Approximate values from a learned model for materials that may not exist (not calculations)

Compound, Symmetry, System, Functional, Remark, Result
Cl5ORb2W, I4mm, -, ML-r2SCAN+rVV10 and HSE06, -, static k value 5.9
La0.5Bi0.5Al0.5Sc0.5O3/LaxBi1−xGaO3 (x = 0.5) interface grown on SrSnO3(001), -, -, an ML model of a dielectric-dependent hybrid + SOC, this method failed a lab check, conduction band offset ΔEc (positive if lower in the first layer) 0.2 eV
CoIn2Rh (110), Fm-3m, -, ML-r2SCAN, -, work function φ 4.6 eV
In0.75Al0.1875Ga0.0625As/In0.6875Ga0.3125As0.875Sb0.125 interface grown on InAs(001), -, -, ML-HSE06 + SOC, this method failed a lab check, valence band offset ΔEv (positive if lower in the second layer) -0.2 eV
Ti2MoMg, Pc, -, ML-r2SCAN, -, enthalpy of formation 0.0 eV/atom
NbZn3/InAlAs2(001) Schottky junction, -, -, ML-r2SCAN, -, interface energy 0.9 J m-2
CuAu(101)/scandium disilicate (110) (thortveitite type), -, -, ML-r2SCAN+rVV10, this method failed a lab check, work of separation 0.7 J m-2
Cu4Fe (310), I4/m, -, ML-r2SCAN, -, r2SCAN-calculated oxygen adsorption energy ΔE_O -0.3 eV
IrGe on GaAs(110), -, -, ML-r2SCAN with HSE06 band edges, this method failed a lab check, electron barrier height 0.7 eV
tantalum nitride (10-10) (P-6m2)/Ir3Si(001) (I4/mcm), -, -, ML-r2SCAN+rVV10, this method failed a lab check, work of separation 3.2 J m-2
palladium(111) (Fm-3m)/RuAl2(111) (Fddd) stack, -, -, ML-r2SCAN+rVV10 with HSE06 band edges, this method failed a lab check, electron barrier height 0.9 eV
OZr3, Pnna, -, ML-PBEsol, -, modulus of rigidity (G) 69 GPa
Ba4Li8Se7Te, R-3, -, ML-r2SCAN, -, electronic part of the relative permittivity (εel) 4.6
CsRbSTe, R3, -, ML-r2SCAN, -, enthalpy of formation -1.0 eV/atom
Al4O8Sn (60-1), C2/m, -, ML-r2SCAN, -, VBM depth below vacuum 7.4 eV
Ag2As2GeK8Se10, P2/c, -, ML-r2SCAN+rVV10, -, bulk elastic modulus 21 GPa
Ba2S5Y2 (010), Pmc2_1, from the bulk band edges, ML-HSE06, -, VBM depth below vacuum 6.1 eV
Mo2PdSi, P4_2/mmc, -, ML-r2SCAN, -, modulus of rigidity (G) 108 GPa
GeO8P2Sr, C2/m, native O interstitial, ML-DD-RSH-CAM, further charges may be stable, (1+/0) defect level above the top of the valence band 3.2 eV
Ba2GeH8O8, P2_1/c, -, ML-r2SCAN+rVV10, -, enthalpy of formation -1.8 eV/atom
Ag3Cl8Re, C222, -, ML-HSE06, -, predicted band gap 0.0 eV
2L-BeI2, -, -, ML-r2SCAN+rVV10, this method failed a lab check, work of separation 0.17 J m-2
Al4As3Sb, P-43m, substitutional Mn impurity at the Al site, ML-HSE06, further charges may be stable, (0/1-) defect level above the top of the valence band 0.4 eV
Ca2Cu3, Cmcm, -, ML-r2SCAN, -, plasma frequency 4.7 eV
CsNdSe2, R-3m, -, ML-r2SCAN+rVV10, without LO-TO splitting, highest-frequency Γ mode without LO–TO splitting 173 cm-1
amorphous Ge58Sr42 oxide, -, -, an ML model of a learned potential, -, density (d) 4.0 g/cm³
Ga2Sn4Y, Cmmm, -, ML-r2SCAN, -, plasma frequency 5.8 eV
palladium monotelluride (0001) (P6_3/mmc)/germanium selenide (100) (Pnma) stack, -, -, ML-r2SCAN+rVV10 with HSE06 band edges, this method failed a lab check, electron barrier height 0.9 eV
"chromium dioxide (101) (P4_2/mnm)/Ba2ZnN2(101) (I4/mmm) stack, coincidence cell 2", -, -, ML-r2SCAN+rVV10 with HSE06 band edges, this method failed a lab check, electron barrier height 1.0 eV
Hg0.125Mg0.875Se0.0625Te0.9375/Hg0.375Cd0.625Se0.5625Te0.4375 on CdTe(001), -, -, ML-HSE06 + SOC, this method failed a lab check, valence band offset ΔEv (positive if lower in the second layer) -0.5 eV
ZnS0.5625Te0.4375/Al0.6875Ga0.3125As on GaAs(001), -, -, ML-HSE06 + SOC, this method failed a lab check, conduction band offset ΔEc (positive if lower in the first layer) 0.0 eV
"MgO–Al2O3–SiO2 glass (62.1 mol% MgO, 24.2 mol% Al2O3, 13.7 mol% SiO2)", -, -, ML-r2SCAN, a learned potential made the glass, predicted Eg including tail states 3.8 eV